Task: estimate the ML-DFT-r2SCAN result for Al2 Au6 P1 (P-3m1).
Answer: 450 nm reflectance 60 %

Q: What does ML-DFT-r2SCAN give for La3 Sn3 Zn2 (R-3)?
A: The 550 nm reflectance is 50 %.

Q: What does ML-DFT-r2SCAN give for Ag1 Cu3 Sr1 Zn2 (Cmcm)?
A: The lowest plasmon excitation energy is 10 eV.

Q: What does ML-r²SCAN+rVV10 with HSE06 band edges give for Nd2O3(01-11) (P-3m1)/LaAlO3(110) (Pm-3m) (remark: 4f levels left out)?
A: The electron barrier from LaAlO3 into Nd2O3 is 0.9 eV.

Task: estimate the ML-DFT-r2SCAN result for Li1 Ru6 Te8 (R-3).
Answer: longitudinal speed of sound 3.5 km/s

Task: estimate the ML-r²SCAN+U shifted to the HSE06 gap result for Ag1 K2 Mo9 O24 Sc3 (P6_3mc).
Answer: long-wavelength birefringence 0.21

Q: What does ML-DFT-r2SCAN give for Ag10 In1 Sr1 (Pmmm)?
A: The interband contribution to ε2 at 3 eV is 3.6.

Task: estimate the ML-r²SCAN+rVV10 result for non-crystalline silicon barium oxynitride (Ba/(Si+Ba) = 0.13, N/(N+O) = 0.52) (remark: a learned potential made the glass).
Answer: average cation coordination number 4.5